Calculated results with some random noise added

| crystal | symmetry | system | method | result |
|---|---|---|---|---|
| CSi | #216 | Mg_i migration, 3C, +2 charge state | approximate r2SCAN | migration barrier (in all three dimensions) 2.54 eV |
| alpha-Al2O3 | - | hydrogen interstitial defect next to a calcium atom occupying an aluminum lattice site | approximate HSE06 | binding energy (positive if they attract) (between neutral defects) 6.16 eV |
| Si | - | substitutional tin impurity next to a substitutional platinum impurity | approximate HSE06 | transition level above valence band (+1/0) 0.69 eV |